Estimates for ideal, clean interfaces

crystal & functional & remark & ideal work of separation [J m⁻²] \\
\hline
Be (0001) on tugarinovite-type WO2 (100) & ML-estimated r2SCAN+rVV10 & this method has passed no lab check, and failed one on pairs that react & 1.6 \\
ThTe (110) deposited on Ag3Sn (100) & ML-estimated r2SCAN+rVV10 & - & 1.5 \\
F-43m HfPdSn(110) on R3c BiAlO3(11-20) & ML-estimated r2SCAN+rVV10 & - & 2.6 \\
Y(0001) on ZrSiO4(100) (zircon structure) & ML-estimated r2SCAN+rVV10 & this method failed a lab check: a work of adhesion's change between two substrates & 1.9 \\